ML-r2SCAN and HSE06 predicts that thallium(I) borohydride (F-43m, cubic) has a high-frequency dielectric constant of 3.30.
ML-r2SCAN+U gives a neutral O vacancy in SrNi2(TaO4)2 (I41cd) (O-rich) a formation energy E_f of 5.32 eV.
ML-DFT-r2SCAN gives Ti3Ru2Se8(20-1) surface (C2/m, monoclinic) (from the bulk band edges) a VBM depth below vacuum of 5.08 eV.
ML-r2SCAN+rVV10 predicts that Rb2CuAuBr6 (I4/mmm) (temperature: 300) has an isotopically pure average lattice thermal conductivity at room temperature (r2SCAN, BTE) of 0.43 W m⁻¹ K⁻¹.
ML-r2SCAN+rVV10 gives amorphous Si77Pt23 oxide (remark: a learned potential made the glass) a mass density of 3.31 g/cm³.
ML-HSE06 on a learned potential's paths predicts that migration of the Tc interstitial in GeTc2O6 (P-31m, trigonal) (ion charge: 2, path: the easiest) has a migration barrier Em of 1.62 eV.
ML-DFT-r2SCAN gives the point defect V_O^{0} in RaPdTeO6 (P312, trigonal) (at the O-rich extreme) a formation energy E_f of 2.31 eV.
ML-DFT-r2SCAN predicts that Sr4ZnRe2O12 (R-3m) has a high-frequency dielectric constant of 4.79.
ML-DFT-r2SCAN predicts that Mg2Ni3Ru (P63/mmc, hexagonal) has a shear modulus μ of 63 GPa.
ML-HSE06 with spin–orbit coupling gives the Ga0.125Al0.875N–Al0.9375In0.0625N heterointerface grown on In0.0625Ga0.9375N(0001) (remark: this method failed a lab check) a conduction-band offset (In0.0625Al0.9375N minus Al0.875Ga0.125N) of -0.13 eV.
ML-r2SCAN+rVV10 predicts that CaSc2Se4(111) surface (P2/m, monoclinic) has a VBM depth below vacuum of 5.46 eV.
ML-DFT-r2SCAN gives Cu3La on a ZrO2 substrate (remark: a learned potential made the glass; this method failed a lab check) an EWF of 3.60 eV.